## ordered AlSb0.75As0.25 in No. 215, substitutional platinum on the aluminum site
ML-HSE06 results
remark: further charges may be stable
transition level above valence band (+1/0): 0.27 eV

## Ba3Mo2N6 in Pma2
ML-r2SCAN results
electronic permittivity: 6.03

## Bi impurity in Ag at T = 700 K
ML-r2SCAN results
free energy of segregation to grain boundaries: -0.32 eV

## CsBrCl in I4/mmm
ML-r2SCAN+rVV10 results
hole mass: 2.63 m_e